Estimates, from a fitted model

For each compound: ML-estimated bandgap [eV]; ML-estimated Debye temperature [K]; ML-estimated volume per atom [Å³]; ML-estimated linear thermal expansion coefficient [×10⁻⁶ K⁻¹]
Sr6ZrTiSe4O6 | 1.96 299 20.2 12.7
Cu₂CoGa₀.₂₅Ge₀.₇₅Se₄ | 1.26 247 21.3 9.1
monoclinic Na₀.₆K₀.₄AsSe₂ (space group Cc, no. 9) | 1.88 171 27.8 28.4
Li₆Ti₅Fe₄W₃O₂₆ | 1.51 486 10.34 11.2
Ca₂ZnO₃ | 4.74 523 12.84 12.6
GaAs₀.₀₈Sb₀.₉₂ | 0.66 275 28.0 6.5
Yb0.99Ce0.01PO4 | 4.36 491 11.60 6.8
Sr₀.₁₃Pb₀.₈₇Se | 0.54 177 29.0 19.4
Ba2AlAsO6 | 4.72 416 14.16 11.2
tetragonal Na₃WBrO₄ (space group P4/nmm, no. 129) | 4.79 266 17.58 25.2
KCd2ScS4 | 2.62 256 23.8 14.0
RbY₄HRu₂O₁₁ | 1.44 408 12.85 10.4
Er₄NdRh₃O₁₀ | 1.49 368 12.87 9.0
Re9SiAg5As24 | 0.58 275 18.61 9.4
TbBSe₃ | 1.97 238 22.2 12.0
Sm₂SeS₂ | 2.55 268 25.2 10.3